Surrogate-model predictions

Task: estimate the ML-estimated r2SCAN+rVV10 result for Fm-3m Yb(100) on F-43m ZnS(100) (remark: this method failed a lab check: work of separation).
Answer: work of separation 2.33 J/m²